# Learned estimates of DFT results for real and hypothetical materials

At the ML-r²SCAN+rVV10 level, a BaF2(111)/As2Se3(010) stack (remark: this method failed a lab check) shows a work of separation of 0.28 J/m².

According to ML-r²SCAN+rVV10, a Ti(0001)/CrSb(0001) stack (remark: this method failed a lab check) has a work of separation of 3.51 J/m².

According to ML-r²SCAN+rVV10, a ZrNi3(10-11)/ScS(100) stack (remark: this method failed a lab check) has a work of separation of 2.45 J/m².

According to ML-r²SCAN+rVV10, a TiN(100)/InP(100) stack, lattice match 2 (remark: this method failed a lab check) has a work of separation of 1.08 J/m².